Surrogate-model predictions

{"compound": "A-lanthanum oxide", "system": "Sr-S pair (SrLa–SO)", "method": "ML-estimated HSE06", "binding energy E_b (neutral defects, > 0 is attractive) [eV]": 1.41}
{"compound": "tetragonal tin monoxide", "system": "F-Sr pair (F_i–Sr_Sn)", "method": "estimated HSE06", "remark": "shallow levels aren't counted", "E(0/-) - E_VBM [eV]": 0.13}
{"compound": "monoclinic ZrO2", "space_group": "P21/c", "system": "interstitial Co next to interstitial H", "method": "ML-HSE06", "binding energy E_b ((Co_i–H_i)^3+ from Co_i^2+ + H_i^+, > 0 is attractive) [eV]": -0.25}
{"compound": "HfSiO4", "space_group": "I41/amd", "system": "C on O's site next to Sc on Si's site", "method": "surrogate HSE06", "remark": "shallow levels aren't counted", "E(5+/3+) - E_VBM [eV]": 2.31}
{"compound": "baddeleyite-type hafnium oxide", "system": "O-Cu pair (O_i–Cu_i)", "method": "ML-estimated HSE06", "remark": "shallow levels aren't counted", "E(0/-) - E_VBM [eV]": 2.96}
{"compound": "wurtzite aluminum nitride", "system": "Re-Ba pair (ReAl–BaAl)", "method": "ML-predicted HSE06", "remark": "shallow levels aren't counted", "E_CBM - E(-/2-) [eV]": 0.49}
{"compound": "diamond-cubic Ge", "space_group": "Fd-3m", "system": "As on Ge's site next to interstitial Na", "method": "ML-predicted HSE06", "binding energy E_b ((As_Ge–Na_i)^2+ from As_Ge^+ + Na_i^+, > 0 is attractive) [eV]": -0.32}
{"compound": "rock-salt magnesium oxide", "system": "H-Zr pair (H_i–Zr_Mg)", "method": "ML-predicted HSE06", "binding energy E_b ((Zr_Mg–H_i)^+ from Zr_Mg^2+ + H_i^-, > 0 is attractive) [eV]": 2.17}
{"compound": "hexagonal gallium nitride", "system": "Li-Hf pair (Li_i–Hf_Ga)", "method": "surrogate HSE06", "binding energy E_b (Fermi level in the middle of the gap, > 0 is attractive) [eV]": -0.39}
{"compound": "ZrSiO4", "space_group": "I41/amd", "system": "Ba on Si's site next to interstitial C", "method": "estimated HSE06", "remark": "shallow levels aren't counted", "E(4+/3+) - E_VBM [eV]": 0.57}
{"compound": "alpha-Al2O3", "space_group": "R-3c", "system": "As on Al's site next to Si on Al's site", "method": "estimated HSE06", "binding energy E_b (Fermi level in the middle of the gap, > 0 is attractive) [eV]": 0.18}
{"compound": "wurtzite zinc oxide", "space_group": "No. 186", "system": "N-Be pair (NO–BeZn)", "method": "ML-estimated HSE06", "binding energy E_b (neutral defects, > 0 is attractive) [eV]": 0.22}